None of the values below was calculated or measured; each is a machine-learned estimate of what the named method would yield. Some random noise has been added.

The relaxed work of separation that ML-r2SCAN meta-GGA assigns to a layer of Pt(111) on a substrate of β-gallia-structured Ga2O3(100) with Si at 7.6 atoms per nm² sandwiched between them (remark: not checked against measurements) is about 0.2 J/m^2.
ML-HSE06 hybrid DFT defect-defect binding energy for an added Mn atom on top of the layer immediately neighbouring one Br atom in place of a host S atom in 1L-MoS2 (remark: all defects neutral): 2.3 eV.
The short answer is that the ML-HSE06 hybrid DFT binding energy (positive if they attract) (between neutral defects) for interstitial Ag next to interstitial Ni in diamond cubic Si (Fd-3m) is 0.9 eV.
What does ML-HSE06 hybrid DFT give for the binding energy (energy released on pairing) for neutral defects of the B–W complex (B_Si–W_Si) in zinc-blende SiGe (ordered mixed crystal)? -0.3 eV.
The ML-HSE06 hybrid DFT data give the complex binding energy for neutral pair from neutral constituents (isolated defects minus complex) for the complex formed by a lithium interstitial defect and a zinc interstitial defect in α-SnO (P4/nmm, #129) as 0.9 eV.
The ML-HSE06 hybrid DFT data give the complex binding energy for neutral defects (positive = bound) for Ge on Al's site next to interstitial Ti in zinc-blende AlAs (F-43m) as 0.8 eV.
Based on ML-HSE06 hybrid DFT, the binding energy of the complex (neutral defects, positive if bound) for the complex formed by a Zn atom occupying a Ge lattice site and the Hf interstitial (Zn_Ge–Hf_i) in quartz-type germania is estimated at 7.3 eV.
Within ML-HSE06 hybrid DFT, the Eb (positive if bound) for neutral defects for the (Pt_{i} + Cl_{O}) complex in wurtzite beryllium oxide comes to about 0.86 eV.
For the complex formed by ruthenium incorporated on the germanium sublattice and bromine incorporated on the germanium sublattice (Ru_Ge–Br_Ge) in zinc-blende Si0.5Ge0.5 (an ordered alloy), the ML-HSE06 hybrid DFT Eb (> 0 is attractive) for neutral defects is 1.5 eV.
The ML-HSE06 hybrid DFT number for the trap binding energy (last interstitial only, all species neutral, positive if trapped) of a vacancy decorated with one P on adjacent substitutional sites in elemental silicon-I with interstitial vanadium attached is 3.0 eV.
The ML-r2SCAN meta-GGA functional places the energy of segregation (dopant at the optimal interface site minus dopant in the semiconductor) for the N-on-Si substitution at the interface of Si(110) with an overlayer of HfN (remark: an idealized interface) at about -1.9 eV.
If ML-r2SCAN meta-GGA is used for a layer of Cd(0001) on a substrate of LiTaO3(11-20) with a sheet density of 6.2e14 N atoms per cm² sandwiched between them (remark: not checked against measurements), the resulting work of adhesion (energy per area to part the interface into relaxed surfaces, leaving the impurity where the energy is lower) is 0.83 J/m^2.
The entry for the TiAl(101)-on-Ti-ended Ti5Si3(10-11) interface carrying S at 0.44 monolayer coverage (remark: this method has passed no lab check, and failed one on pairs that react) records the ML-r2SCAN+rVV10 relaxed separation work as about 2.1 J/m^2.
Turning to Mg(0001) on LaB6(111) with Zr at a coverage of 1.08 ML trapped beneath the film (remark: not checked against measurements), the ML-r2SCAN meta-GGA work of separation amounts to 1.69 J/m^2.
Modelling Sc at an interstitial site at the interface between Pt2Ge and Si(001) (remark: an idealized interface) with ML-r2SCAN meta-GGA, one finds that the energy of segregation (dopant at the optimal interface site minus dopant in the semiconductor) is -3.72 eV.
The ML-r2SCAN meta-GGA data give the relaxed adhesion energy (work per area to split the interface, minimized over which surface keeps the impurity) for the Au(001)/LiTaO3(10-10) interface with an amount of Cl equivalent to 1.06 ML (remark: not checked against measurements) as 0.2 J/m^2.
